Estimates, from a fitted model

For each compound: ML-estimated thermal conductivity [W/(m K)]; ML-estimated volume per atom [Å^3]
Nd2Si1.9Ti0.1O7 (P41), 1.69 12.83
VI5, 0.68 38.3
La$_{3}$B$_{5}$O$_{12}$, 4.86 11.43
BaGeS$_{2}$, 1.28 27.1
Hf$_{6}$Fe$_{7}$Tl$_{16}$, 5.3 19.83
AuAs$_{2}$, 15.0 20.1
YbBe3Br9, 1.22 29.2
Ca$_{2.95}$Ga$_{0.05}$Al$_{2}$Sn$_{3}$O$_{12}$H$_{0.28}$, 3.35 11.90
KNb$_{0.16}$Ta$_{0.84}$O$_{3}$, 6.6 12.97
CeOAsSe$_{2}$, 0.87 22.0
AgGa(WO4)2, 1.85 12.05
MgSnAs$_{0.7}$P$_{1.3}$, 4.37 25.5
KEuSb, 1.48 37.3
Zr$_{5}$Si$_{3}$P (P6$_{3}$/mcm), 16.0 17.90
Sr$_{3}$Se$_{4}$AuBr, 0.61 28.0
NdO$_{0.55}$F$_{0.45}$BiS$_{2}$, 1.45 21.8